Crystal; Space group; Functional; Predicted Eg [eV]
Hg3Ga3K4Ge4HO17; P1, No. 1; ML-HSE06 hybrid DFT; 3.36